non-crystalline Zr₀.₇₂Al₀.₂₅Si₀.₀₃O₀.₈₆N₀.₆₈ by ML-r²SCAN+rVV10 (remark: a learned potential made the glass) → ρ 5.03 g/cm³
cubic PtBaSi (P2₁3) by ML-r²SCAN → αV/3 at 300 K 8.6 ×10⁻⁶ K⁻¹